Values estimated by a neural network (not first-principles results).

formula; space group; system; theory; remark; result
yttrium orthoscandate; Ibca; F substitutional on O (FO); ML-HSE06; further charges may be stable; (-/0) defect level above the top of the valence band 5.3 eV
a-SiZrOxNy (Si:Zr = 92:8, O:N = 50:50); -; -; ML-r2SCAN+rVV10; a learned potential made the glass; ΔE_form -2.0 eV per atom
hafnium zirconium ruthenium boride (HfZr2Ru5B2); P4/mbm; -; ML-r2SCAN; -; shear modulus 125 GPa
potassium nickel cobalt oxide (KNi2CoO6); P1; -; ML-r2SCAN; -; bulk modulus K 78 GPa
Cr-Ir-Pt compound Cr4Ir3Pt; I4/mmm; -; ML-r2SCAN; -; shear modulus 132 GPa
calcium niobium carbide (CaNb2C3); P4/nmm; (001) slab; ML-r2SCAN; -; E_surf 0.8 J/m^2
silver gallium sulfide (AgGa5S8); F-43m; Zn substitutional on Ag (ZnAg), growth conditions most conducive to defect formation; ML-r2SCAN with HSE06 band edges; further charges may be stable; formation energy for EF in the middle of the band gap -0.8 eV
Ca2PbSi3O9; P-1; -; ML-r2SCAN; -; shear modulus 41 GPa
C8Au8GdCl3N4; P-1; -; ML-r2SCAN+rVV10; -; heat of formation -0.1 eV per atom
Cs2Rb2CdPbO4; C2; -; ML-r2SCAN; -; conduction-band effective mass 1.3 m₀
scandium monoantimonide; Fm-3m; -; ML-r2SCAN+rVV10; -; ωp 2.8 eV
sodium lithium aluminum fluoride (Na5LiAl2F12); R-3; -; ML-r2SCAN; -; hole effective mass 24 m₀